{"formula": "Na₂MgSiTeSe₃", "sg": "Cm, No. 8", "case": "(001) surface", "xc": "ML-r2SCAN", "surface formation energy [J/m^2]": 0.30}
{"formula": "Y₂Mn₃V₅Ni₂₀", "sg": "C2/m, No. 12", "case": "(111̄) surface", "xc": "ML-r2SCAN", "surface formation energy [J/m^2]": 2.28}
{"formula": "SrLaCrO4", "sg": "I4mm", "case": "(110) surface", "xc": "ML-r2SCAN+U", "surface formation energy [J/m^2]": 1.32}
{"formula": "Ac4GaC2", "sg": "Cmcm", "case": "(001) surface", "xc": "ML-r2SCAN", "surface formation energy [J/m^2]": 0.60}